Output of a DFT surrogate (not calculations)

[ML-r2SCAN+rVV10] Y2Au2Bi in P4/mbm, No. 127: smallest eigenvalue of the unscreened plasma frequency tensor = 3.2 eV
[ML-r2SCAN] La4PtIn3 in P4/mmm, No. 123: cell volume per atom = 29 A^3/atom
[ML-HSE06] YAgSSe in P6_3/mmc, No. 194: electronic polarizability volume = 15 Å³ per formula unit
[ML-r2SCAN+U+rVV10 shifted to the HSE06 gap] MgInF6 in Ccc2, No. 37: direct-transition absorption onset at α = 1 × 10⁴ cm⁻¹ = 2.5 eV
[ML-r2SCAN+rVV10] AgH2HgN5 in P2_1/c, No. 14: average sound speed v_avg = 1.4 km/s
[ML-r2SCAN] Ba2Cd2In in Fdd2, No. 43: single-crystal elastic constant C66 = 15 GPa
[ML-r2SCAN] V5Co4P4 in P-1, No. 2: interband imaginary permittivity ε″ at 1.5 eV = 35
[ML-PBEsol] ScGe3 in Pm-3m, No. 221: density of states at the Fermi energy = 0.55 per eV per atom
[ML-r2SCAN] YPt2Zn9 in I4_1/amd, No. 141: interband imaginary permittivity ε″ at 3 eV = 14
[ML-r2SCAN] La3Hf6Al8In in R-3m: maximum Drude plasma frequency = 2.6 eV
[ML-r2SCAN] Ba4Zn2Sn3Ge3Se12 in Pna2_1, No. 33, at 300 K: percentage share of four-phonon interactions in the scattering of heat-conducting phonons = 10
[ML-r2SCAN] SnPd6Sb in P4/mmm, No. 123: K/G = 3.1
[ML-r2SCAN] CsAuF4 in P2_1, No. 4: conduction-band Fröhlich electron–phonon coupling constant = 15
[ML-r2SCAN] Ta4Cu3Ru in Pmmm, No. 47 (remark: probably metallic, and in good metals electrons carry most of the heat): amorphous limit of the lattice thermal conductivity = 0.81 W/mK
[ML-r2SCAN+rVV10] Al(001)/HfSi(111) (remark: this method failed a lab check): metal–substrate work of adhesion Wa (not exceeding 2σ_metal) = 2.4 J m⁻²
[ML-r2SCAN] CaAg6F8 in C2/m, No. 12: r2SCAN band gap without spin-orbit coupling = 0.9 eV